Surrogate-model predictions

{"formula": "GaN", "case": "Cl(i)-Ga(i)", "xc": "surrogate HSE06", "pair binding energy for Cl(i)^0 + Ga(i)^+ → (Cl(i)–Ga(i))^+ (> 0 is attractive) [eV]": 1.22}
{"formula": "SiC", "sg": "P63mc", "case": "Y migration by the interstitial mechanism, 4H, charge +1", "xc": "estimated HSE06", "migration barrier [eV]": 2.28}